Estimated by a model fitted to DFT

Fm-3m Ag(100) on a R-3m RbNdS2(10-11) substrate by ML-predicted r2SCAN+rVV10 (remark: this method failed a lab check: work of separation) → interfacial work of separation 0.5 J m-2
P6/mmm NbB2(0001) on Pbam Bi2Al4O9(100) by ML-predicted r2SCAN+rVV10 (remark: this method failed a lab check: work of separation) → interfacial work of separation 0.6 J m-2